ML-r²SCAN+rVV10 with HSE06 band edges gives a bismuth antisite on the selenium site in Na₄Bi₂Se₃S₄ (space group Pm) (optimal growth conditions for forming the defect) (remark: further charges may be stable) a formation energy with Fermi level in mid gap of 1.54 eV.

ML-r²SCAN predicts that VPt₂ (0001) (space group P6₃/mmc) has a work function of 4.91 eV.

ML-PBEsol+SOC predicts that Th₅Zn₂Ni (space group Immm) has a phonon-limited resistivity at 300 K of 83 μΩ cm.

ML-DD-RSH-CAM predicts that a vacant sulfur site in ordered Zn₀.₇₅Cd₀.₂₅S (space group P-4m2) (remark: further charges may be stable) has a transition level above valence band (0/-1) of 3.40 eV.

ML-r²SCAN and r²SCAN+rVV10 predicts that RaHfSe₃ (space group Pnma) has an electronic permittivity of 8.3.

ML-r²SCAN with HSE06 band edges gives Ti₃Pd₅ on germanium (110) (remark: this method failed a lab check) an electron barrier of 0.55 eV.

ML-r²SCAN+rVV10 gives amorphous Hf87Y13 oxynitride with 43% N (remark: a learned potential made the glass) a formation energy of -2.86 eV/atom.

ML-r²SCAN+rVV10 with HSE06 band edges gives lanthanum indate (001) (orthorhombic perovskite structure) covered by aluminum (111) an electron barrier of 0.92 eV.

ML-r²SCAN+U gives Sr₂CoNbO₆ (space group Fm-3m) (T = 300 K) an isotopically pure lattice thermal conductivity of 9.1 W/(m K).

ML-r²SCAN gives Mn2Ga2Se5 (space group P-3m1) an electronic permittivity by r2SCAN of 7.51.

ML-r²SCAN gives ordered AlGe₀.₅Si₀.₅Te (20-21) (space group P-3m1) a surface energy of 0.56 J/m2.

ML-r²SCAN+rVV10 gives CdIn₃AsSe₄ (1-10) (space group P1) a surface energy of 0.60 J/m2.

ML-r²SCAN+rVV10 predicts that BaCaMgP2 (space group Cmc21) has a mean electron mass of 0.40 m_e.

ML-r²SCAN gives Sr₂Ag₄Zn₅ (space group P1) a plasma frequency of 4.08 eV.

ML-r²SCAN+rVV10 predicts that amorphous Pb36Al34Zr30 oxide (remark: a learned potential made the glass) has a Young's modulus of 68 GPa.

ML-r²SCAN+rVV10 gives double-layer YTe₂ (remark: this method failed a lab check) a work of separation of 0.346 J/m².